Estimated by a model fitted to DFT

Formula	Theory	Remark	Result
Ir (111) [Fm3̄m]/LiO (0001) [P6₃/mmc] junction	ML-r2SCAN+rVV10	this method failed a lab check: work of separation	work of interfacial separation 1.18 J/m^2
WSi₂ (001) [I4/mmm]/AuSn₄ (110) [Ccce] junction	ML-r2SCAN+rVV10	-	work of interfacial separation 1.62 J/m^2
MnPt (101) [P4/mmm]/Ca (110) [Fm3̄m] junction	ML-r2SCAN+rVV10	-	work of interfacial separation 2.23 J/m^2
IrSi (010) [Pnma]/SrIn₂O₄ (100) [Pnma] junction	ML-r2SCAN+rVV10	this method failed a lab check: work of separation	work of interfacial separation 2.43 J/m^2
NbIr (100) [P4/mmm]/Pd₃Sn (100) [Pm3̄m] junction	ML-r2SCAN+rVV10	-	work of interfacial separation 4.64 J/m^2
TiRu (100) [Pm3̄m]/CdZnTe₂ (112) [P4̄m2] [zincblende (110)] junction	ML-r2SCAN+rVV10	this method failed a lab check: work of separation	work of interfacial separation 2.21 J/m^2
NbAu₂ (101̄0) [P6/mmm]/Mg₂Ge (110) [Fm3̄m] junction	ML-r2SCAN+rVV10	this method failed a lab check: work of separation	work of interfacial separation 2.8 J/m^2
Bi₂Ru₂O₇ (110) [Fd3̄m]/GeS (001) [Pnma] junction	ML-r2SCAN+rVV10	this method failed a lab check: work of separation	work of interfacial separation 1.42 J/m^2
Pt₂Ge₃ (100) [Pnma]/HfO₂ (001) [P4₂/nmc] junction	ML-r2SCAN+rVV10	this method failed a lab check: work of separation	work of interfacial separation 0.87 J/m^2
ScAl₃ (110) [Pm3̄m]/PdAs₂ (100) [Pa3̄] junction	ML-r2SCAN+rVV10	-	work of interfacial separation 2.28 J/m^2
CuCl (110) [F4̄3m]/Bi₂Te₂Se (0001) [R3̄m] junction	ML-r2SCAN+rVV10	-	work of interfacial separation 0.26 J/m^2
Fm-3m ScSe(100) on Fm-3m TiN(100)	ML-r2SCAN+rVV10	-	work of interfacial separation 0.79 J/m^2
YCuO₂ (101̄0) [P6₃/mmc]/RbLuO₂ (101̄4) [R3̄m] junction	ML-r2SCAN+rVV10	-	work of interfacial separation 0.99 J/m^2
MnGa (001) [P4/mmm]/HfRu (100) [Pm3̄m] junction	ML-r2SCAN+rVV10	-	work of interfacial separation 4.34 J/m^2
InSe (0001) [P6̄m2]/MgI₂ (0001) [P3̄m1] junction	ML-r2SCAN+rVV10	-	work of interfacial separation 0.22 J/m^2
Ca₃WO₆ (001) [P2₁/c]/La₂Si₂O₇ (001) [P2₁/c] junction	ML-r2SCAN+rVV10	-	work of interfacial separation 1.23 J/m^2
SiO₂ (101̄0) [P3₂21]/PdF₄ (010) [Fdd2] junction	ML-r2SCAN+rVV10	-	work of interfacial separation 2.85 J/m^2
MgAg (110) [Pm3̄m]/GaN (112̄0) [P6₃mc] junction	ML-r2SCAN+rVV10	this method failed a lab check: work of separation	work of interfacial separation 1.93 J/m^2
Ni (111) coating on α-cristobalite-structured SiO₂ (001)	ML-r2SCAN+rVV10	this method failed a lab check: a work of adhesion's change between two substrates	work of separation (WoS) 1.92 J/m^2
ScPd₃ (111) [Pm3̄m]/BaAg₅ (0001) [P6/mmm] junction	ML-r2SCAN+rVV10	-	work of interfacial separation 2.55 J/m^2
P42/mnm IrO2(110) on P-6m2 WC(10-10)	ML-r2SCAN+rVV10	-	work of interfacial separation 2.38 J/m^2
TbHg (111) [Pm3̄m]/TaB₂ (101̄1) [P6/mmm] junction	ML-r2SCAN+rVV10	-	work of interfacial separation 2.55 J/m^2
La₂Pd₂O₅ (100) [P4₂/m]/MgAl₂C₂ (0001) [P3̄m1] junction	ML-r2SCAN+rVV10	-	work of interfacial separation 1.31 J/m^2
PdSi (011) [Pnma]/AgBr (111) [Fm3̄m] junction	ML-r2SCAN+rVV10	this method failed a lab check: work of separation	work of interfacial separation 0.96 J/m^2
Hf₃Al₃C₅ (0001) [P6₃/mmc]/VB₂ (101̄2) [P6/mmm] junction	ML-r2SCAN+rVV10	-	work of interfacial separation 3.28 J/m^2
YCuO₂ (101̄0) [P6₃/mmc]/BaPdS₂ (010) [Cmcm] junction	ML-r2SCAN+rVV10	-	work of interfacial separation 0.63 J/m^2
Bi (0001) coating on C54-structured TiSi₂ (111)	ML-r2SCAN+rVV10	this method has passed no lab check, and failed one on pairs that react	work of separation (WoS) 0.62 J/m^2
Ho (0001) [P6₃/mmc]/BeP₂ (111̄) [C2/c] junction	ML-r2SCAN+rVV10	this method failed a lab check: work of separation	work of interfacial separation 2.54 J/m^2
Hf (0001) [P6₃/mmc]/AlF₃ (0001) [R3̄c] junction	ML-r2SCAN+rVV10	this method failed a lab check: work of separation	work of interfacial separation 1.87 J/m^2
ThN (111) [Fm3̄m]/Pd₃S (111) [Cmcm] junction	ML-r2SCAN+rVV10	-	work of interfacial separation 4.36 J/m^2
P6/mmm YbSi2(11-21) on I41/amd YSi2(001)	ML-r2SCAN+rVV10	-	work of interfacial separation 1.8 J/m^2
PtSe₂ (0001) [P3̄m1]/AlSb (100) [F4̄3m] junction	ML-r2SCAN+rVV10	this method failed a lab check: work of separation	work of interfacial separation 0.44 J/m^2